Machine-learning estimates, not calculations

{"formula": "4H-SiC", "case": "As on the Si sublattice and the Pt_C substitutional defect side by side", "xc": "estimated HSE06", "pair binding energy (As_Si(+1) + Pt_C(+1) → As_Si–Pt_C(+2)) [eV]": 0.05}
{"formula": "TiO2", "sg": "I41/amd", "case": "+3 state of interstitially diffusing W, anatase", "xc": "surrogate r2SCAN", "energy barrier for diffusion (excluding formation) [eV]": 1.77}
{"formula": "zinc-blende GaAs", "case": "Li_i defect paired with Sn substituting for Ga at nearest-neighbour distance", "xc": "surrogate HSE06", "binding energy of the pair in charge state 0 [eV]": -0.05}
{"formula": "germanium", "case": "extra, interstitial O atom beside a Te_Ge substitution", "xc": "ML-estimated HSE06", "binding energy of the pair in charge state +2 [eV]": 0.11}
{"formula": "wurtzite ZnO", "case": "complex of Ag on the Zn site and a Cu atom at an interstitial site", "xc": "estimated HSE06", "remark": "shallow levels aren't counted", "+1/0 charge-state transition energy above the VBM [eV]": 1.39}
{"formula": "diamond cubic Si", "sg": "Fd-3m", "case": "Cu_i-H_i pair", "xc": "surrogate HSE06", "binding energy at E_F = the valence band's top [eV]": -0.21}
{"formula": "bixbyite In2O3", "case": "Mo atom at an interstitial site in the +4 charge state", "xc": "ML-predicted HSE06", "migration energy [eV]": 1.66}
{"formula": "α-quartz SiO2", "case": "Hf on interstitial sites with charge 0", "xc": "ML-HSE06", "activation energy for migration [eV]": 1.02}
{"formula": "rhombohedral LaAlO3", "sg": "R-3c", "case": "complex of an interstitial Ni atom and Mg at a site normally held by La at nearest-neighbour separation", "xc": "ML-predicted HSE06", "binding energy (positive if they attract) (Fermi level at the conduction band's bottom) [eV]": 0.85}
{"formula": "θ-Al2O3", "case": "C atom occupying an O site next to substitutional P on the O sublattice", "xc": "estimated HSE06", "binding energy of the +1 complex [eV]": 3.04}
{"formula": "ZnSe", "case": "mobile interstitial P in the +1 charge state, zinc-blende", "xc": "surrogate r2SCAN", "migration barrier [eV]": 0.73}
{"formula": "rutile SnO2", "case": "Si replacing an O atom next to Ta on the Sn site", "xc": "ML-estimated HSE06", "complex binding energy for total charge +7 [eV]": -1.45}
{"formula": "β-Si3N4", "case": "+3 state of I on N moving with a neighbouring V_N", "xc": "ML-r2SCAN", "activation energy for migration [eV]": 4.79}
{"formula": "monoclinic HfO2", "case": "nearest-neighbour pair of one Li atom in place of a host Hf atom and Lu at a site normally held by Hf", "xc": "ML-estimated HSE06", "remark": "shallow levels aren't counted", "transition level above valence band (+1/0) [eV]": 0.51}
{"formula": "sinoite (Si2N2O)", "case": "Ge-on-Si substitution with one Ti atom in place of a host Si atom as its nearest neighbour", "xc": "ML-HSE06", "fixed-charge binding energy (q = -1) [eV]": 0.11}
{"formula": "zinc-blende BAs", "case": "Li_B-Zn_B pair", "xc": "ML-estimated HSE06", "fixed-charge binding energy for Li_B(-2) + Zn_B(-1) → Li_B–Zn_B(-3) [eV]": -0.93}